Output of a DFT surrogate:

Cd2ZnSe2S (space group Cmc21), In on Cd's site; ML-r2SCAN+rVV10 with HSE06 band edges (remark: further charges may be stable); E(+1/0) - E_VBM: 2.0 eV
a-Si₀.₈Al₀.₂O₁.₆₃N₀.₁₈/GaN; ML-r2SCAN with hybrid band edges (remark: a learned potential made the glass; this method failed a lab check); conduction band offset (barrier for electrons): 3.8 eV
triclinic RbAsH₂O₃ (space group P1̄); ML-r²SCAN; CBM effective mass: 2.4 m_e
amorphous Ge17Ga18As4Se14Te47; an ML model of a learned potential; volumetric mass density: 5.1 g cm⁻³
triclinic C₁₄H₁₆CoO₉ (space group P1̄); ML-r²SCAN; optical dielectric constant: 3.0
Si₂₃Ge₁₅Se₄₅Te₁₇ glass; ML-r2SCAN+rVV10 (remark: a learned potential made the glass); energy of formation: -0.2 eV/atom
monoclinic TiO₂ (space group C2/m), (110) slab, from the bulk band edges; ML-HSE06; valence band maximum below the vacuum level: 8.4 eV
monoclinic ScMn₂Pd₈ (space group C2/m); ML-r²SCAN; plasma energy ħω_p: 2.9 eV
a-ZrO₂ with an Ir₃Ti metal gate, with 2 interfacial O atoms per nm²; ML-r²SCAN (remark: a learned potential made the glass); unrelaxed work of separation: 3.2 J m-2
hexagonal MnTi₃S₆ (space group P6₃22), Mn and Ti on each other's sites, charge: 0; ML-r²SCAN; energy cost of swapping two nearby atoms: 0.9 eV
tetragonal CsCeF₅ (space group P4/mbm), (210) slab; ML-r2SCAN+rVV10; valence band maximum below the vacuum level: 8.4 eV
tetragonal ordered Cd₀.₅Zn₀.₅S (space group P4̄m2), Al substituting for Zn; ML-HSE06 (remark: further charges may be stable); E(+1/0) - E_VBM: 2.5 eV
orthorhombic Ca₂AlIr₄Se₃ (space group Amm2); ML-r²SCAN; elastic shear modulus: 43 GPa
rhombohedral BeFe₃(VO₄)(SO₄)(OH)₆ (space group R3m); ML-r2SCAN+U and HSE06; low-frequency dielectric constant: 10
TiO₂(100) [P4₂/mnm] covered by KGa₃(110) [I4̄m2]; ML-r2SCAN+rVV10 with HSE06 band edges; valence band offset E_v(KGa₃) − E_v(TiO₂): 3.0 eV
monoclinic FrP₃ (space group P2₁/c); ML-HSE06; optical dielectric constant: 5.1
β-Al₁.₅In₀.₂₅Ga₀.₂₅O₃–β-Al₀.₅In₀.₂₅Ga₁.₂₅O₃ heterointerface (substrate: β-Ga₂O₃(001)); an ML model of a dielectric-dependent hybrid + spin-orbit coupling (remark: this method failed a lab check); valence band offset E_v(β-Al₁.₅In₀.₂₅Ga₀.₂₅O₃) − E_v(β-Al₀.₅In₀.₂₅Ga₁.₂₅O₃): -0.4 eV
La₃Se₄ on In₂AsP(001); ML-r2SCAN with HSE06 band edges (remark: this method failed a lab check); φ_Bn: -0.3 eV
Mg₀.₆₈₇₅Hg₀.₃₁₂₅Se–MgS heterointerface (substrate: InP(001)); ML-HSE06 + spin-orbit coupling (remark: this method failed a lab check); conduction band offset E_c(MgS) − E_c(Hg₀.₃₁₂₅Mg₀.₆₈₇₅Se): 1.2 eV
monoclinic AgLiSe (space group C2/m), (111̄) slab; ML-r²SCAN; surface energy: 0.3 J m-2
cubic Ti₃Si₂N (space group Fm3̄m); ML-r²SCAN; electrical resistivity at 300 K: 79 uOhm cm
hexagonal MnS (space group P6₃mc); ML-r2SCAN+rVV10; average LTC at room temperature excluding isotope scattering, from r2SCAN Boltzmann transport calculations: 15 W/mK
Ge₆₁Te₃₁Se₈ glass; ML-r2SCAN with HSE06's shift (remark: a learned potential made the glass; this method failed a lab check); predicted Tauc band gap: 0.4 eV
monoclinic Li₂ScF₅ (space group C2/c), neutral F monovacancy, F-rich; ML-r2SCAN+U; formation energy E_f: 6.7 eV